Estimates, from a fitted model

For each compound: ML-estimated enthalpy of formation [eV/atom]; ML-estimated melting point [kelvin]; ML-estimated highest optical mode frequency [cm⁻¹]
Gd5 O12 Y3, -3.84 2500 610
Ce1 Zn12 (I4/mmm, No. 139), -0.21 1100 240
V3P, -0.70 2000 450
Br3 Na1 Tl2, -1.16 630 120
H6 O14 Sr2 Ti3 W1, -2.39 1100 2300
F4 Fe1 Li1, -2.77 960 620
O3 Sr1 W1, -2.58 2100 660
AlSBr, -1.39 850 550
CoAs0.584P2.336, -0.41 1500 480
Yb2Mo2S7, -1.38 1600 420
SeS2 (selenium disulfide), 0.00 400 430
Co1 Pd1 Sn2, -0.33 1200 240
Br2 Cs1 I1 O2, -0.96 550 630
Al2 Ho4 O9, -3.79 2400 830
BeTb, -0.11 1400 390
NI2.9F0.1, 0.30 310 840
Pb0.95Sr0.05Te, -0.42 1200 39
Na13 Si4, -0.07 780 260
Cl1 H8 Li1 O5 Rb2, -1.39 610 3300
Mn2.9Sn0.1O4, -2.02 1700 660
Ga4 Ge1 Se7, -0.69 1100 300
Sb2 Sc1, -0.70 1300 210
Ge29 Na2, 0.00 780 290
Ba5 Fe2 S12 Se1 Te2, -1.30 1200 420
Br3 O5 Pr3 Ru1, -2.73 1600 700
RbGaBr4, -1.45 580 270
Mg5 Sc1, -0.05 980 300
Br5 Cu1 K2 Na1, -1.46 720 230
Fe1 La1, 0.02 1100 220
Ca1 Cl1 Fe1 O4 Si1, -2.65 1400 960
Rb10 Zr7, 0.21 670 200
In2 Pb1, -0.02 380 96